Estimates for ideal, clean interfaces

Compound  Method  Remark  Work of separation [J m-2]
ScB12 (111) (Fm-3m)/NaI (110) (Fm-3m) junction  estimated r²SCAN+rVV10  this method failed a lab check: work of separation  0.43
RhSi (111) (P2_13)/W (111) (Im-3m) junction  estimated r²SCAN+rVV10  -  4.75